amorphous Bi0.54Te0.25Se0.21; ML-r2SCAN+rVV10 (remark: a learned potential made the glass); Young's modulus of elasticity 25 GPa
amorphous S0.47Te0.33Ge0.14Si0.06; ML-r2SCAN+rVV10 (remark: a learned potential made the glass); Young's modulus of elasticity 16 GPa
amorphous yttrium calcium silicon oxynitride (Ca/(Y+Ca+Si) = 0.34, Si/(Y+Ca+Si) = 0.29, N/(N+O) = 0.5); ML-r2SCAN+rVV10 (remark: a learned potential made the glass); Young's modulus of elasticity 104 GPa
amorphous Bi74H26 at 2.140 g/cm³; ML-r2SCAN+rVV10 (remark: a learned potential made the glass); Young's modulus of elasticity 38 GPa
amorphous S0.35Te0.27Ge0.2Ag0.18; ML-r2SCAN+rVV10 (remark: a learned potential made the glass); Young's modulus of elasticity 29 GPa
amorphous Ti0.52Ca0.42Zr0.06; ML-DFT-r2SCAN (remark: a learned potential made the glass; the modulus is about 15% above a fully relaxed glass's); Young's modulus of elasticity 32 GPa
amorphous Si63Al37 oxynitride with 69% N; ML-r2SCAN+rVV10 (remark: a learned potential made the glass); Young's modulus of elasticity 207 GPa
amorphous carbon-hydrogen (66 at.% C and 34 at.% H, 1.543 g/cc); ML-r2SCAN+rVV10 (remark: a learned potential made the glass); Young's modulus of elasticity 73 GPa
amorphous silicon boron oxynitride (B/(Si+B) = 0.22, N/(N+O) = 0.4); ML-r2SCAN+rVV10 (remark: a learned potential made the glass); Young's modulus of elasticity 117 GPa
amorphous Fe0.63B0.18Ni0.11Co0.08; ML-DFT-r2SCAN (remark: a learned potential made the glass; the modulus is about 15% above a fully relaxed glass's); Young's modulus of elasticity 166 GPa
amorphous Se0.56Zn0.23Sb0.21; ML-r2SCAN+rVV10 (remark: a learned potential made the glass); Young's modulus of elasticity 26 GPa
amorphous Al0.85Si0.11B0.04O1.55; ML-r2SCAN+rVV10 (remark: a learned potential made the glass); Young's modulus of elasticity 146 GPa